Machine-learning estimates for known or invented materials

When amorphous Hf79Fe21 oxide is calculated with ML-r²SCAN with HSE06's shift (remark: a learned potential made the glass; this method failed a lab check), the estimated Tauc optical gap is 4.41 eV.
We ran ML-r²SCAN+rVV10 on HfW2(111) on ZnO(11-20) (remark: this method failed a lab check) and found that its work of separation W_sep is 3.66 J m⁻².